# Neural-network predictions for known or invented materials (not calculations)

Q: What does ML-r2SCAN give for a neutral V_Ni center in cubic FeNi intermetallic (Pm-3m) (Ni-rich conditions)?
A: The defect formation enthalpy ΔHf is 1.56 eV.

Q: What does ML-r2SCAN+rVV10 give for a neutral V_Te center in monoclinic copper gold telluride (CuAuTe4) (P2/c) (Te-rich conditions)?
A: The defect formation enthalpy ΔHf is 1.31 eV.

Q: What does ML-r2SCAN give for a neutral V_O center in hexagonal LuBO3 (P-62c) (O-rich conditions)?
A: The defect formation enthalpy ΔHf is 6.57 eV.

Q: What does ML-r2SCAN give for a neutral Ir vacancy in Al9Cu3Ir4Ru2Au6 (P63/mmc) (Ir-rich)?
A: The defect formation enthalpy ΔHf is 1.34 eV.

Q: What does ML-r2SCAN+rVV10 give for a neutral V_Cs center in trigonal CsNaB2Br8 (P-3) (Cs-rich conditions)?
A: The defect formation enthalpy ΔHf is 6.01 eV.

Q: What does ML-r2SCAN give for a neutral V_Gd center in orthorhombic radium gadolinium oxide (RaGd2O4) (Pnma) (Gd-rich conditions)?
A: The defect formation enthalpy ΔHf is 12.42 eV.

Q: What does ML-r2SCAN give for a neutral V_N center in monoclinic CaMn2GeN4 (P21/c) (N-rich conditions)?
A: The defect formation enthalpy ΔHf is 0.96 eV.

Q: What does ML-r2SCAN give for a neutral V_Sn center in cubic Sc2AgSn intermetallic (Fm-3m) (Sn-rich conditions)?
A: The defect formation enthalpy ΔHf is 2.68 eV.

Task: estimate the ML-r2SCAN result for a neutral V_O center in cubic beryllium niobium oxide (Be2Nb2O7) (Fd-3m) (O-rich conditions).
Answer: defect formation enthalpy ΔHf 4.66 eV

Task: estimate the ML-r2SCAN result for a neutral V_Co center in cubic Co3Ir intermetallic (Pm-3m) (Co-rich conditions).
Answer: defect formation enthalpy ΔHf 1.62 eV

Q: What does ML-r2SCAN give for a neutral V_O center in rhombohedral SrTi4(AsO4)6 (R-3) (O-rich conditions)?
A: The defect formation enthalpy ΔHf is 2.20 eV.

Q: What does ML-r2SCAN+rVV10 give for a neutral V_Ce center in orthorhombic cerium silver sulfide (Ce2AgS) (Cmcm) (Ce-rich conditions)?
A: The defect formation enthalpy ΔHf is 2.31 eV.